ML-r2SCAN meta-GGA gives Au6 In3 Mo1 Sr3 Ta5 (space group C2) a bulk resistivity at room temperature of 114 micro-ohm cm. ML-r2SCAN meta-GGA gives In3 Se1 Te4 (space group R-3m) a bulk resistivity at room temperature of 115 micro-ohm cm. ML-DFT (PBEsol) gives Co5 Fe3 (space group Cmmm) a bulk resistivity at room temperature of 2.52 micro-ohm cm. ML-PBEsol+SOC predicts that Hf2 O1 (space group P6₃/mmc) has a bulk resistivity at room temperature of 38.5 micro-ohm cm. ML-r2SCAN meta-GGA gives Th3OsSe2 (space group C2/m) a bulk resistivity at room temperature of 97 micro-ohm cm. ML-r2SCAN meta-GGA predicts that NiIrP (space group P4/nmm) has a bulk resistivity at room temperature of 17.3 micro-ohm cm. ML-r2SCAN meta-GGA predicts that Cd2 F1 Rh1 (space group Cmcm) has a bulk resistivity at room temperature of 30.3 micro-ohm cm. ML-r2SCAN meta-GGA predicts that Sc3 Se4 Sn3 (space group Cmcm) has a bulk resistivity at room temperature of 37.8 micro-ohm cm. ML-DFT (PBEsol) gives Lu3Ni2Ge3 (space group Cmcm) a bulk resistivity at room temperature of 35.1 micro-ohm cm. ML-r2SCAN meta-GGA predicts that Cr1 Ga1 Ir2 (space group I4/mmm) has a bulk resistivity at room temperature of 36.1 micro-ohm cm. ML-r2SCAN meta-GGA gives Cr14 N38 Os2 Y9 (space group P-1) a bulk resistivity at room temperature of 161 micro-ohm cm. ML-r2SCAN meta-GGA predicts that B2 Ru3 Zr1 (space group P6/mmm) has a bulk resistivity at room temperature of 44.7 micro-ohm cm. ML-PBEsol+SOC predicts that Sr2IrCu (space group R3m) has a bulk resistivity at room temperature of 18.6 micro-ohm cm. ML-PBEsol+SOC gives Ru1 Si2 Sn1 (space group P4/nmm) a bulk resistivity at room temperature of 21.7 micro-ohm cm. ML-DFT (PBEsol) predicts that ordered Mg₂In₂.₅Al₀.₅ (space group P4/m) has a bulk resistivity at room temperature of 8.7 micro-ohm cm. ML-r2SCAN meta-GGA gives Hf3 P4 (space group P-3m1) a bulk resistivity at room temperature of 47 micro-ohm cm. ML-r2SCAN meta-GGA predicts that Si1 W1 Zr1 (space group Pnma) has a bulk resistivity at room temperature of 31.9 micro-ohm cm. ML-r2SCAN meta-GGA gives Sr2MgAg2Sb (space group Pnma) a bulk resistivity at room temperature of 48 micro-ohm cm. ML-r2SCAN meta-GGA predicts that La4 N1 Sn2 (space group I4/mmm) has a bulk resistivity at room temperature of 121 micro-ohm cm. ML-r2SCAN meta-GGA predicts that MnFeGe (space group Pnma) has a bulk resistivity at room temperature of 33.6 micro-ohm cm. ML-r2SCAN meta-GGA gives Ag1 Al3 (space group R-3m) a bulk resistivity at room temperature of 5.1 micro-ohm cm. ML-PBEsol+SOC predicts that Pt5YP (space group P4/mmm) has a bulk resistivity at room temperature of 20.4 micro-ohm cm. ML-r2SCAN meta-GGA gives Al3 Ga1 Ni1 Pr1 (space group P-6m2) a bulk resistivity at room temperature of 21.3 micro-ohm cm. ML-PBEsol+SOC gives Bi1 La3 Pt1 (space group Pnma) a bulk resistivity at room temperature of 220 micro-ohm cm. ML-r2SCAN meta-GGA gives C9 Fe4 La7 (space group C2/m) a bulk resistivity at room temperature of 167 micro-ohm cm. ML-r2SCAN meta-GGA predicts that Mg1 Ta1 Zn1 (space group P-62m) has a bulk resistivity at room temperature of 45.7 micro-ohm cm. ML-r2SCAN meta-GGA predicts that Sc2Ir3Cu (space group Cmmm) has a bulk resistivity at room temperature of 9.0 micro-ohm cm. ML-DFT (PBEsol) predicts that Ga1 Y2 Zn5 (space group Amm2) has a bulk resistivity at room temperature of 32.4 micro-ohm cm. ML-r2SCAN meta-GGA gives Fe4Ga4B (space group P4/mcc) a bulk resistivity at room temperature of 67 micro-ohm cm. ML-r2SCAN meta-GGA gives Ca2 In3 Sn1 (space group Pmm2) a bulk resistivity at room temperature of 38.5 micro-ohm cm. ML-r2SCAN meta-GGA predicts that Co1 Ir1 Se6 (space group P-1) has a bulk resistivity at room temperature of 109 micro-ohm cm. ML-r2SCAN meta-GGA predicts that Hf6VSi2Bi3N3 (space group P3m1) has a bulk resistivity at room temperature of 38.5 micro-ohm cm.